Machine-learning estimates, not calculations

Task: estimate the ML-r²SCAN+rVV10 result for the MoN (10-10) [P6_3mc]/TiIr3 (110) [Pm-3m] interface.
Answer: work of separation per unit area 4.63 J m-2

Task: estimate the ML-r²SCAN+rVV10 result for the NbSe2 (0001) [P6_3/mmc]/Ti3SiC2 (10-12) [P6_3/mmc] interface.
Answer: work of separation per unit area 1.23 J m-2

Q: What does ML-r²SCAN+rVV10 give for the Ni3N (10-11) [P6_322]/LaH2 (110) [Fm-3m] interface?
A: The work of separation per unit area is 2.65 J m-2.

Q: What does ML-r²SCAN+rVV10 give for the LuIr2 (110) [Fd-3m]/Cu2SiS3 (010) [Cc] interface (remark: this method failed a lab check: work of separation)?
A: The work of separation per unit area is 2.53 J m-2.

Q: What does ML-r²SCAN+rVV10 give for the Tl (10-10) [P6_3/mmc]/CaF2 (111) [Fm-3m] interface (remark: this method failed a lab check: work of separation)?
A: The work of separation per unit area is 0.29 J m-2.

Task: estimate the ML-r²SCAN+rVV10 result for Pm-3m SrHg(110) on Fm-3m LaBi(100).
Answer: work of separation per unit area 1 J m-2

Task: estimate the ML-r²SCAN+rVV10 result for the orthorhombic perovskite-structured SrSnO3 (001)/Ni (111) interface (remark: this method failed a lab check: a work of adhesion's change between two substrates).
Answer: interface separation energy 1.95 J m-2

Task: estimate the ML-r²SCAN+rVV10 result for Fdd2 Ba3P4(110) on Fm-3m PbS(110).
Answer: work of separation per unit area 0.85 J m-2

Q: What does ML-r²SCAN+rVV10 give for the Cd (10-11) [P6_3/mmc]/CsAu (110) [Pm-3m] interface (remark: this method failed a lab check: work of separation)?
A: The work of separation per unit area is 0.78 J m-2.

Task: estimate the ML-r²SCAN+rVV10 result for the Sc2O2S (0001) [P6_3/mmc]/CsPbBr3 (100) [Pm-3m] interface.
Answer: work of separation per unit area 0.33 J m-2

Task: estimate the ML-r²SCAN+rVV10 result for the NdSe2 (100) [P2_1/c]/KTbS2 (10-14) [R-3m] interface.
Answer: work of separation per unit area 0.96 J m-2

Task: estimate the ML-r²SCAN+rVV10 result for the NiTe2 (0001) [P-3m1]/Co (0001) [P6_3/mmc] interface.
Answer: work of separation per unit area 2.01 J m-2

Task: estimate the ML-r²SCAN+rVV10 result for the Ag (110) [Fm-3m]/KMgH3 (110) [Pm-3m] interface (remark: this method failed a lab check: work of separation).
Answer: work of separation per unit area 1.05 J m-2

Task: estimate the ML-r²SCAN+rVV10 result for the CaTa4O11 (10-12) [P6_322]/Ag2ZnSiS4 (010) [Pc] interface.
Answer: work of separation per unit area 0.89 J m-2

Task: estimate the ML-r²SCAN+rVV10 result for P4/nmm PaAs2(001) on Fm-3m K2Se(110) (remark: this method failed a lab check: work of separation).
Answer: work of separation per unit area 0.52 J m-2

Task: estimate the ML-r²SCAN+rVV10 result for Fm-3m Cu(100) on R-3c IrF3(10-14) (remark: this method failed a lab check: work of separation).
Answer: work of separation per unit area 2.59 J m-2

Task: estimate the ML-r²SCAN+rVV10 result for the Ag (110) [Fm-3m]/ScSb (100) [Fm-3m] interface.
Answer: work of separation per unit area 1.34 J m-2

Q: What does ML-r²SCAN+rVV10 give for the Pt (110) [Fm-3m]/CoPt (001) [P4/mmm] interface?
A: The work of separation per unit area is 4.96 J m-2.

Q: What does ML-r²SCAN+rVV10 give for the Ag (111) [Fm-3m]/NbGe2 (0001) [P6_222] interface?
A: The work of separation per unit area is 2.22 J m-2.

Q: What does ML-r²SCAN+rVV10 give for the TiH2 (112) [I4/mmm]/AlGaN2 (100) [Pmc2_1] [wurtzite (11-20)] interface (remark: this method failed a lab check: work of separation)?
A: The work of separation per unit area is 2.03 J m-2.

Task: estimate the ML-r²SCAN+rVV10 result for the ThNi2 (10-10) [P6/mmm]/Mo2GaC (0001) [P6_3/mmc] interface.
Answer: work of separation per unit area 4.36 J m-2

Task: estimate the ML-r²SCAN+rVV10 result for the Te (10-10) [P3_121]/KrF2 (112) [I4/mmm] interface.
Answer: work of separation per unit area 0.85 J m-2

Q: What does ML-r²SCAN+rVV10 give for the NiB (111) [Cmcm]/WC (10-10) [P-6m2] interface?
A: The work of separation per unit area is 3.61 J m-2.

Task: estimate the ML-r²SCAN+rVV10 result for the ZrSiS (001) [P4/nmm]/Be (10-10) [P6_3/mmc] interface.
Answer: work of separation per unit area 1.12 J m-2

Q: What does ML-r²SCAN+rVV10 give for the calcium hexaboride-structured LaB6 (111)/Be (0001) interface (remark: this method has passed no lab check, and failed one on pairs that react)?
A: The interface separation energy is 2.16 J m-2.

Q: What does ML-r²SCAN+rVV10 give for the IrSi (011) [Pnma]/LiC (011) [Immm] interface (remark: this method failed a lab check: work of separation)?
A: The work of separation per unit area is 1.48 J m-2.

Q: What does ML-r²SCAN+rVV10 give for the CaAg (010) [Cmcm]/Ga2Te5 (100) [I4/m] interface (remark: this method failed a lab check: work of separation)?
A: The work of separation per unit area is 1.51 J m-2.

Task: estimate the ML-r²SCAN+rVV10 result for the PbTe (110) [Fm-3m]/Si (100) [Fd-3m] interface.
Answer: work of separation per unit area 1.24 J m-2

Q: What does ML-r²SCAN+rVV10 give for the MgAg (100) [Pm-3m]/Sn (110) [I4_1/amd] interface?
A: The work of separation per unit area is 1.53 J m-2.

Q: What does ML-r²SCAN+rVV10 give for the LaCuO3 (01-12) [R-3c]/Pd2Ge (10-10) [P-62m] interface?
A: The work of separation per unit area is 2.67 J m-2.

Q: What does ML-r²SCAN+rVV10 give for the TaN (10-11) [P-6m2]/RbI (100) [Fm-3m] interface (remark: this method failed a lab check: work of separation)?
A: The work of separation per unit area is 0.54 J m-2.

Task: estimate the ML-r²SCAN+rVV10 result for the Cd (0001) [P6_3/mmc]/YSi2 (10-10) [P6/mmm] interface.
Answer: work of separation per unit area 0.97 J m-2